| Crystal | Symmetry | Method | Sunlight absorbed by an opaque piece [%] |
|---|---|---|---|
| tetragonal Sr5Mg4In | P4/mmm | ML-r²SCAN | 34.7 |
| orthorhombic Sc6Pb5 | Ibam | ML-r²SCAN | 46.9 |
| CaSc2Si2 | I4/mmm | ML-r²SCAN | 55.0 |
| cubic Au2TiAl | Fm-3m | ML-r²SCAN | 47.4 |
| tetragonal AsAu2Bi2 | P4/mbm | ML-r²SCAN | 28.2 |
| orthorhombic VTi2Ni | Cmcm | ML-r²SCAN | 38.5 |
| monoclinic FeCo3Cu8Sn16 | P21/m | ML-r²SCAN | 33.0 |
| Ca2IrAu | Amm2 | ML-r²SCAN | 49.2 |
| In4BiAs5 | I4/mmm | ML-r2SCAN+rVV10 | 35.5 |
| orthorhombic YNi5Si2 | Immm | ML-r²SCAN | 38.0 |
| orthorhombic Zr2Zn3Sn | Fmmm | ML-r²SCAN | 48.7 |
| orthorhombic Cd2Te2Pd3Au | Immm | ML-r2SCAN+rVV10 | 48.9 |
| CaScNi10 | Pmmm | ML-r²SCAN | 33.9 |
| hexagonal Ca3Cd2Ga10 | P-62m | ML-r²SCAN | 36.2 |
| orthorhombic K3B20 | Cmmm | ML-r²SCAN | 70.2 |
| tetragonal As5RhZn4 | P4/mmm | ML-r²SCAN | 41.5 |